Estimates, from a fitted model

# ML-estimated volume per atom [Å³]; ML-estimated Debye temperature [K]
Na0.4Rb0.6K2GdV2O8, 16.53, 330
RbAg$_{2}$SbSe$_{4}$, 29.2, 150
Sr$_{2}$Co$_{2}$Ge$_{2}$O$_{9}$, 12.83, 430
Tb$_{2}$Ga$_{6}$B$_{4}$Au, 14.95, 370
SbCa2InO6, 12.45, 510
Se$_{2}$HfCl$_{6}$, 28.5, 140
BaEu$_{8}$P$_{6}$O$_{8}$, 19.35, 290
SmC5O8, 14.30, 310
indium nickel fluoride InNiF$_{6}$, 12.75, 320
MgH$_{8}$Br$_{2}$O$_{4}$, 11.96, 300
K$_{5}$LiZn$_{3}$Si$_{3}$O$_{12}$, 14.08, 410
H$_{7}$Na$_{4}$O$_{18}$Ru$_{2}$Sb$_{4}$, 10.53, 420
Fe$_{9}$B$_{5}$Pd$_{3}$, 10.35, 440
Sr$_{5}$Sc$_{3}$C$_{14}$N$_{25}$, 13.68, 410
GdBSe3, 22.6, 230
CrI$_{2}$H$_{6}$N$_{5}$F$_{4}$, 14.18, 200
thallium lithium selenide Tl$_{2}$Li$_{4}$Se$_{3}$, 22.0, 180
Mn$_{4}$P$_{6}$S$_{12}$O, 21.2, 250
ordered Si$_{0.6}$Sn$_{0.4}$ (No. 60), 24.6, 350
CoAsH$_{6}$C$_{2}$NO$_{4}$, 9.84, 330
CoHCl$_{2}$, 17.68, 220
rubidium silver sulfide Rb$_{3}$Ag$_{8}$S$_{6}$, 23.3, 170
cesium nickel fluoride CsNi$_{3}$F$_{7}$, 14.04, 340
KH$_{6}$ClO$_{5}$, 11.14, 300